BiBr$_4$ (space group C2/c, #15)
functional: ML-r2SCAN+rVV10
formation energy from the elements: -0.5 eV/atom

amorphous Si63Sc34Sr3 oxynitride with 6% N
functional: ML-r2SCAN meta-GGA
remark: a learned potential made the glass
formation energy: -3.0 eV/atom